RbRhS2 in R-3m by ML-HSE06 with spin-orbit coupling -> estimated band gap 2.11 eV
V3Ir deposited on aluminum nitride (0001) by ML-r2SCAN -> interface energy 2.82 J/m²
CaSiN2 (calcium silicon nitride) in Pna2_1, neutral vacancy on the N sublattice (VN), nitrogen chemical potential at its upper limit by ML-r2SCAN -> defect formation energy 5.01 eV
Al8Zn7In7Ni2 in P-3m1 by ML-r2SCAN -> phonon-limited resistivity at 300 K 13.1 μΩ cm
ZrWRe in Imma by ML-r2SCAN -> phonon-limited resistivity at 300 K 25.3 μΩ cm
La4InS4 in I4/m by ML-r2SCAN+rVV10 -> bulk modulus 62 GPa
MgZnSe2 in Pna2_1, Ni at the Mg position (NiMg) by ML-r2SCAN with HSE06 band edges (remark: further charges may be stable) -> transition level above valence band (+1/0) 0.42 eV
fcc zinc, dilute Si dopant by ML-r2SCAN -> heat of solution from its element 0.87 eV
UAlFe6O12 in P-1 by ML-PBEsol+U (remark: without LO-TO splitting) -> top optical phonon 686 cm-1
P6422 TaSi2(10-10) on P6222 CrSi2(10-10) by ML-r2SCAN+rVV10 (remark: this method failed a lab check) -> work of separation 4.17 J/m²
Tl(0001) on LaScO3(001) (orthorhombic perovskite structure) by ML-r2SCAN+rVV10 with HSE06 band edges -> electron barrier 2.41 eV
cubic barium zirconate (100) contacted by tetragonal zirconium monosulfide (001) by ML-r2SCAN+rVV10 with HSE06 band edges (remark: this method failed a lab check) -> electron barrier 0.99 eV